Estimates, from a fitted model

For the model, TiMg0.18N0.82 gets an ML-estimated coefficient of linear thermal expansion of 7.9 10⁻⁶ K⁻¹.